Estimated by a model fitted to DFT

## film of InS(010) on cubic ZnS(110)
estimated r2SCAN+rVV10 results
work of separation: 0.89 J/m²

## film of WO₃(001) on Cu₃VSe₄(100)
estimated r2SCAN+rVV10 results
work of separation: 0.53 J/m²

## film of monoclinic MoO₂(100) on PtGe(001)
estimated r2SCAN+rVV10 results
work of separation: 1.14 J/m²

## Rh(001)/WC-terminated W₂C(110)
estimated r2SCAN+rVV10 results
remark: this method has passed no lab check, and failed one on pairs that react
work of separation: 5.17 J/m²

## film of Hf₂S(101̄2) on BiF₃(010)
estimated r2SCAN+rVV10 results
remark: this method failed a lab check: work of separation
work of separation: 2.61 J/m²

## film of TaIr₃(100) on Pd₃Te₂(021)
estimated r2SCAN+rVV10 results
work of separation: 4 J/m²

## La(001)/Li₃PO₄(110)
estimated r2SCAN+rVV10 results
remark: this method failed a lab check: a work of adhesion's change between two substrates
work of separation: 0.52 J/m²

## Y(0001)/Nb₂C(0001)
estimated r2SCAN+rVV10 results
remark: this method has passed no lab check, and failed one on pairs that react
work of separation: 3.43 J/m²

## film of Gd₂BiO₂(101) on Ti(101̄1)
estimated r2SCAN+rVV10 results
work of separation: 2.81 J/m²

## P42/mmc PtS(101) on P63/mmc InSe(0001)
estimated r2SCAN+rVV10 results
work of separation: 0.28 J/m²

## film of TiSe(101̄0) on Hf₃AlN(010)
estimated r2SCAN+rVV10 results
work of separation: 2.41 J/m²

## Sr(111)/Nb-terminated NbB₂(0001)
estimated r2SCAN+rVV10 results
remark: this method has passed no lab check, and failed one on pairs that react
work of separation: 1.9 J/m²